Surrogate-model predictions

* monoclinic HfO2 (space group P21/c), F on O's site next to interstitial Ni: ML-HSE pairing energy (positive means attraction) for neutral defects 0.76 eV
* 3C-silicon carbide (space group F-43m), beryllium atom occupying a silicon lattice site complexed with an oxygen atom occupying a carbon lattice site: ML-HSE pairing energy (positive means attraction) for (Be_Si-O_C)^{0} from Be_Si^{-2} + O_C^{+2} 3.46 eV
* HfSiO4 (space group I41/amd), Zn on Si's site next to a vacancy of O: ML-predicted HSE pairing energy (positive means attraction) for neutral defects 6.8 eV
* bixbyite yttrium(III) oxide, sulfur atom occupying an oxygen lattice site complexed with a zinc atom occupying an yttrium lattice site: estimated HSE pairing energy (positive means attraction) for (S_O-Zn_Y)^{-1} from S_O^{0} + Zn_Y^{-1} 1.27 eV